Estimates only: a machine-learned model predicted what each named method would give, and no value below is a calculation or measurement. Some random noise has been added.

As for the Au(001)-on-aluminium diboride-type ScB2(10-11) interface carrying C at an areal density of 5.7 nm^-2 (remark: not checked against measurements), the relaxed work of separation (impurity left on the energetically preferred surface) with ML-r2SCAN comes out at about 1.0 J/m2.
Property: interfacial work of separation; system: the W(110)-on-V-ended A15-type V3Si(001) interface carrying H at a dose of 1.4e15 cm^-2 (remark: not checked against measurements); ML-r2SCAN value: 2.8 J/m².
Within the ML-r2SCAN approximation, the relaxed film-substrate work of separation for a layer of Au(111) on a substrate of pseudobrookite-type Ta3N5(011) with a sheet density of 1.2e15 F atoms per cm² sandwiched between them (remark: not checked against measurements) takes the value 0.2 J/m².
Evaluating the work of separation for HfO2(-111) (baddeleyite structure) covered first with 4.6 atoms/nm² of Mn and then with Ni(001) (remark: not checked against measurements) with ML-r2SCAN gives 1.3 J/m2.
Question: For NiAl(110) on Al-ended 211 MAX-type Ti2AlC(0001) with C at 9.0 atoms per nm² trapped beneath the film (remark: this method has passed no lab check, and failed one on pairs that react), what is the work of separation after relaxation in ML-r2SCAN+rVV10? Answer: about 2.4 J/m².
The ML-r2SCAN+rVV10 prediction for the impurity-modified work of separation of an interface holding 13.4 Cl atoms per square nanometre between CuAu(101) and anti-CdI2-type Ta2C(01-11) (remark: this method has passed no lab check, and failed one on pairs that react) is 1.54 J/m².
This section concerns an overlayer of Ir(111) on B-ended aluminium diboride-type TiB2(0001) with N at an areal density of 9.0 nm^-2 at the buried interface (remark: this method has passed no lab check, and failed one on pairs that react), whose relaxed adhesion energy (work per area to split the interface, minimized over which surface keeps the impurity) in ML-r2SCAN+rVV10 is 1.93 J/m².
The relaxed adhesion energy (work per area to split the interface, minimized over which surface keeps the impurity) obtained with ML-r2SCAN for Ru(0001) on tugarinovite-type MoO2(100) with an amount of Mn equivalent to 0.23 ML where the two meet (remark: not checked against measurements) is 1.87 J/m².
Checked the ML-r2SCAN relaxed interfacial work of separation for Sn(100) on CoSi2(111) (fluorite structure) with F at an areal density of 9.8 nm^-2 where the two meet (remark: not checked against measurements) and got about 0.1 J/m².
ML-r2SCAN+rVV10 puts the impurity-modified work of separation for the Rh(001)/monazite-type LaPO4(010) junction incorporating a sheet density of 9.3e14 H atoms per cm² (remark: this method failed a lab check: a work of adhesion's change between two substrates) at 0.7 J/m².
ML-r2SCAN+rVV10 predicts the separation energy per unit area (after relaxation, impurity kept on the side that minimizes the energy) for the Al(111)/ε-TaN-type TaN(11-20) stack with Cl impurities at 4.6e14 cm⁻² between the layers (remark: this method has passed no lab check, and failed one on pairs that react) to be 0.96 J/m².
Turning to Pb(001) on Y2SiO5(001) (X2 oxyorthosilicate structure) with O at a dose of 9.0e14 cm^-2 trapped beneath the film (remark: not checked against measurements), the ML-r2SCAN interfacial work of separation amounts to 0.67 J/m2.
ML-r2SCAN+rVV10 | Sn(100) in contact with molybdenum disilicide-type WSi2(001) across an interface containing 3.9e14 atoms/cm² of H (remark: this method has passed no lab check, and failed one on pairs that react) | relaxed work of separation (impurity left on the energetically preferred surface) | 1.6 J/m²
Evaluating the relaxed work of separation (cost per unit area of detaching the film, with the impurity on the more favourable face) for Rh(001) on CaTiO3(100) (orthorhombic perovskite structure) with B at 0.58 monolayer coverage trapped beneath the film (remark: this method failed a lab check: a work of adhesion's change between two substrates) with ML-r2SCAN+rVV10 gives 2.14 J/m².
In ML-r2SCAN+rVV10, the relaxed adhesion energy (work per area to split the interface, minimized over which surface keeps the impurity) associated with Sc(0001) on B-ended aluminium diboride-type ZrB2(0001) with 11.5 atoms/nm² of Cl where the two meet (remark: this method has passed no lab check, and failed one on pairs that react) is about 0.4 J/m2.
Property: relaxed work of separation; system: the Pb(001)/Si-ended A15-type Mo3Si(110) interface with S at 3/4 monolayer coverage (remark: this method has passed no lab check, and failed one on pairs that react); ML-r2SCAN+rVV10 value: about 0.6 J/m2.
Evaluating the work of separation for RuAl(110) on TaB(111) (CrB structure) with 9.8e14 atoms/cm² of Cr where the two meet (remark: this method has passed no lab check, and failed one on pairs that react) with ML-r2SCAN+rVV10 gives 4.54 J/m2.
When the Ru(0001)-on-Ta2O5(100) (B-type pentoxide structure) interface carrying 8.7 atoms of F per square nanometre (remark: this method failed a lab check: a work of adhesion's change between two substrates) is treated with ML-r2SCAN+rVV10, the work of separation after relaxation is 1.0 J/m2.
